# ML estimates for known or invented materials (not calculations)

crystal & method & remark & separation work [J m⁻²] \\
\hline
W(110) on Ta-ended TaN(10−12) (tungsten carbide structure) & ML-r²SCAN+rVV10 & this method failed a lab check & 4.79 \\
Ir(111) on BaO-terminated cubic perovskite-type BaZrO3(001) & ML-r²SCAN+rVV10 & this method failed a lab check & 0.85 \\
Ba(110) on rock salt-type VC(110) & ML-r²SCAN+rVV10 & this method failed a lab check & 2.52 \\
Pb(111) on thortveitite-type Sc2Si2O7(111) & ML-r²SCAN+rVV10 & this method failed a lab check & 0.37 \\
Al3Sc(111) on rhombohedral oxyfluoride-type YOF(0001) & ML-r²SCAN+rVV10 & this method failed a lab check & 0.43 \\
RuAl(110) on bixbyite-type Sc2O3(110) & ML-r²SCAN+rVV10 & this method failed a lab check & 1.38 \\
Ni(111) on Ti-terminated 312 MAX-type Ti3AlC2(0001) & ML-r²SCAN+rVV10 & this method failed a lab check & 5.26 \\
Ni(111) on rock salt-type NbC(001) & ML-r²SCAN+rVV10 & this method failed a lab check & 3.26 \\
AgMg(110) on SrO-ended SrTiO3(001) (cubic perovskite structure) & ML-r²SCAN+rVV10 & this method failed a lab check & 0.83 \\
CuAu(101) on ZrO2(110) (polar orthorhombic hafnia type) & ML-r²SCAN+rVV10 & this method failed a lab check & 1.18 \\
Ag(001) on MoSi2(110) (molybdenum disilicide structure) & ML-r²SCAN+rVV10 & this method failed a lab check & 2.11 \\
Rh(111) on orthorhombic perovskite-type CaTiO3(100) & ML-r²SCAN+rVV10 & this method failed a lab check & 1.24 \\
Pd(111) on anti-anatase-type Mo2N(101) & ML-r²SCAN+rVV10 & this method failed a lab check & 3.55 \\
Sr(111) on MgO(110) (rock salt structure) & ML-r²SCAN+rVV10 & this method failed a lab check & 1.54 \\
Cd(0001) on B-terminated aluminium diboride-type ZrB2(0001) & ML-r²SCAN+rVV10 & this method failed a lab check & 2.31 \\
Rh(111) on BaO-terminated cubic perovskite-type BaTiO3(001) & ML-r²SCAN+rVV10 & this method failed a lab check & 0.77 \\